A fitted model's guesses for real and hypothetical materials.

Task: estimate the ML-r2SCAN result for non-crystalline Bi0.59Ge0.36As0.05 (remark: a learned potential made the glass).
Answer: static dielectric constant 33

Task: estimate the ML-r2SCAN result for non-crystalline La0.45Y0.44Si0.11O1.555 (remark: a learned potential made the glass).
Answer: predicted electronic band gap taking tail states into account 4.0 eV

Task: estimate the ML-r²SCAN+U and HSE06 result for NaSrCrO4 (space group Cmm2).
Answer: optical dielectric constant 3.1

Q: What does an ML model of a dielectric-dependent hybrid + spin-orbit coupling give for the BiGaxSc1−xO3 (x = 0.75)–SrSnO3 heterointerface on a (001) PrScO3 substrate (remark: this method failed a lab check)?
A: The Ec(SrSnO3) - Ec(BiGa0.75Sc0.25O3) is -0.3 eV.

Task: estimate the ML-HSE06 result for a (100) slab of calcium scandium oxide (CaSc4O7) (space group No. 31) (from the bulk band edges).
Answer: ionization potential 6.1 eV

Q: What does ML-r2SCAN give for TaCo2Ni2Pd intermetallic (space group No. 156)?
A: The enthalpy of formation is -0.1 eV per atom.

Task: estimate the ML-r2SCAN result for CsCaInS3 (space group Pnma) (temperature: 300).
Answer: direction-averaged phonon thermal conductivity of the isotopically pure crystal at 300 K from the Boltzmann transport equation with r2SCAN 1.1 W m⁻¹ K⁻¹

Q: What does ML-HSE06 give for AlNb3(PO4)6 (space group No. 146)?
A: The predicted band gap is 4.6 eV.

Task: estimate the ML-r²SCAN+rVV10 result for C18Ca14Cl4FeN4O10 (space group No. 2).
Answer: hole eff. mass 22 m_0

Q: What does ML-r2SCAN give for Sr2Li6CaTa6O21 (space group No. 99)?
A: The hole eff. mass is 2.5 m_0.

Q: What does ML-r2SCAN give for a (10-10) slab of Ga2MgCS2 (space group No. 164)?
A: The ionization potential is 5.3 eV.

Task: estimate the ML-r²SCAN+D3 result for non-crystalline Ga0.13As0.08Sb0.14Se0.65 (remark: a learned potential made the glass).
Answer: predicted E_gap (excl. tail states) 1.4 eV

Q: What does ML-HSE06 give for CeGe7O16 (space group I-4)?
A: The enthalpy of formation is -1.9 eV per atom.

Q: What does ML-r2SCAN give for SbBi2 (space group Pa-3)?
A: The electrical resistivity at 300 K is 52 μΩ·cm.

Q: What does ML-r2SCAN give for NbSi2P4 (space group No. 194)?
A: The predicted band gap is 0.0 eV.

Q: What does ML-r2SCAN give for Y16Ag2GeIrPt2 (space group No. 12)?
A: The plasma frequency ωp is 1.6 eV.

Q: What does ML-HSE06 give for FrMn2CuSn2F12 (space group Pmn21)?
A: The predicted band gap is 2.7 eV.

Q: What does ML-r2SCAN give for K2Ir5Mg5 intermetallic (space group No. 47)?
A: The G-modulus is 31 GPa.

Task: estimate the ML-r2SCAN result for In2Sb2TeMo2O (space group No. 12).
Answer: plasma frequency ωp 1.7 eV

Task: estimate the ML-r2SCAN result for dilute-limit Mn incorporation in bcc Cr.
Answer: enthalpy of dissolution of the solute from its elemental form 0.3 eV

Task: estimate the ML-HSE06 + spin-orbit coupling result for the InxAl1−xAs (x = 0.125)–In0.625Al0.375As0.1875P0.8125 heterointerface on a (110) InP substrate (remark: this method failed a lab check).
Answer: Ev(In0.125Al0.875As) - Ev(In0.625Al0.375As0.1875P0.8125) 0.1 eV

Q: What does ML-r²SCAN with HSE06 band edges give for interstitial N in Na3FeN2 (space group Ia-3) (remark: further charges may be stable)?
A: The acceptor level (0/-) above Ev is 1.8 eV.

Task: estimate the ML-r2SCAN result for HoBi2O4I (space group No. 123) (for T = 300 K).
Answer: isotope-pure lattice thermal conductivity (LTC) 6 W m⁻¹ K⁻¹

Q: What does ML-HSE06 give for the (100) surface of Ca2HfZrS6 (space group P21/c) (from the bulk band edges)?
A: The ionization potential is 6.7 eV.

Q: What does ML-r2SCAN give for pseudobrookite Fe2TiO5?
A: The optical dielectric constant is 5.8.

Q: What does ML-HSE06, on the structure from rev-vdW-DF2 give for sodium lithium iodide (NaLiI2) (space group No. 154)?
A: The high-frequency dielectric constant (HSE06) is 3.2.

Task: estimate the ML-r2SCAN result for Li4CaAlFeGeF16 (space group No. 5).
Answer: optical dielectric constant 2.1

Q: What does ML-r²SCAN+rVV10 give for amorphous Hf48Ta37Ba15 oxide (remark: a learned potential made the glass)?
A: The mass density (ρ) is 8.1 g/cc.

Task: estimate the ML-r²SCAN+rVV10 result for amorphous Sb24Te64Se12 (remark: a learned potential made the glass).
Answer: formation energy 0.0 eV per atom

Task: estimate the ML-r2SCAN result for a (100) slab of LaCo2Al intermetallic (space group No. 51).
Answer: surface formation energy 1.3 J/m2

Q: What does ML-r²SCAN+rVV10 with HSE06 band edges give for Fm-3m KBr(100) on an I-42d AgGaSe2(101) substrate?
A: The Ev(KBr) - Ev(AgGaSe2) is -1.6 eV.

Task: estimate the ML-r²SCAN+rVV10 with HSE06 band edges result for P212121 BaGeO3(001) on a Fm-3m PbTe(100) substrate.
Answer: Ev(BaGeO3) - Ev(PbTe) -3.1 eV